Crystal  Symmetry  Theory  Estimated bandgap [eV]
FeCoGa  P-3m1  ML-r2SCAN  0.00
Sc32Ga6Co9Sb18  Cmm2  ML-r2SCAN  0.00
La(NH$_2$)I$_2$  Pmmn  ML-r2SCAN  3.50
La$_4$CoFe$_3$  Pmm2  ML-r2SCAN+rVV10  0.00
Sr$_3$Rh$_8$C$_6$  Fmmm  ML-r2SCAN  0.00
SnGeSe4  I-4  ML-r2SCAN  1.70
W6HfTe5S6  C2/m  ML-r2SCAN+D4  0.20
Cu$_8$MoIr$_6$O$_{19}$  P6$_3$/mmc  ML-r2SCAN  0.05